compound, space group, case, method, work function Φ [eV]
ordered Hf₃Ta₀.₅Nb₀.₅TlN₂(100) surface, #38, -, ML-r2SCAN meta-GGA, 3.9
CoTi(210) surface, #221, -, ML-r2SCAN+rVV10, 3.9
ZrMnIn4, F-43m, (210) surface, ML-r2SCAN meta-GGA, 4.1
Nb6Tc7Al, R-3, (0001) surface, ML-r2SCAN meta-GGA, 4.4
AlZnAu₄(101̄) surface, #15, -, ML-r2SCAN meta-GGA, 4.7
Pd16B3, C2/c, (100) surface, ML-r2SCAN meta-GGA, 4.8
Rh₂CaP(110) surface, #63, -, ML-r2SCAN meta-GGA, 2.9
Bi₁₂Lu₁₁Pt(101̄0) surface, #155, -, ML-r2SCAN meta-GGA, 4.2
In₁₃Os₄(712̄) surface, #12, -, ML-r2SCAN meta-GGA, 4.2
ZnCo₈(011̄2) surface, #148, -, ML-r2SCAN meta-GGA, 4.6
GaGe, P-3m1, (01-13) surface, ML-r2SCAN meta-GGA, 4.6
Fe₂BaSi₂(213) surface, #139, -, ML-DFT (PBEsol), 3.3